However they are worded, all statements below give machine-learned estimates of the named method's results, not calculations or measurements. Some random noise has been added.

According to ML-estimated HSE06, the binding energy (neutral pair relative to its separate neutral parts, positive if bound) for a defect pair in SiGe, ordered as zinc blende (the real alloy is random) with substitutional Cr on the Si site next to an extra S atom between lattice sites equals 1.75 eV.
With exchange and correlation described by ML-estimated r2SCAN+rVV10, the film-substrate work of separation (including relaxation, with the impurity remaining on the surface where it is more stable) for Re(0001) on wolframite-type MgWO4(-111) with Cr at an areal density of 8.2 nm^-2 trapped beneath the film (remark: this method failed a lab check: a work of adhesion's change between two substrates) is about 1.8 J/m2.
The ML-estimated HSE06 prediction for the neutral-pair binding energy (positive when the pair is more stable than its separate neutral parts) of Br at a site normally held by Si next to Na occupying one Ge site in SiGe, ordered as zinc blende (the real alloy is random) is 3.3 eV.
Evaluating the best-site segregation energy (interface minus semiconductor interior) for an interstitial Na atom at an interface site in the Pt7Cu (relaxed from COD 9017665)/Si(110) stack (remark: an idealized interface) with ML-estimated r2SCAN gives -2.1 eV.
Next is one Fe atom in place of a host In atom and one As atom in place of a host In atom on neighbouring sites in In2O3, where ML-estimated HSE06 puts the neutral binding energy (referenced to the two isolated neutral defects, positive if pairing is favoured) at 0.6 eV.
If ML-estimated r2SCAN is used for the HfGe/Si(001) heterointerface hosting one Se atom in place of a host Si atom (remark: an idealized interface), the resulting best-site segregation energy is -2.1 eV.
Q: What is the ML-estimated r2SCAN dopant segregation energy (best interface site relative to the semiconductor interior, negative if the interface is preferred) for Sn substituting for Si at the plane of contact between WGe2 and Si(111) (remark: an idealized interface)? A: -0.5 eV.
The value we adopt for the ML-estimated HSE06 binding energy of the nearest-neighbour configuration of O occupying one Se site and the Sc_Mo substitutional defect in monolayer MoSe2 (remark: all defects neutral) is 0.7 eV.
Here the interfacial segregation energy for a single Ru interstitial at the interface of Rh2Ge on SiGe(001) (remark: an idealized interface) is given by ML-estimated r2SCAN as about -3.0 eV.
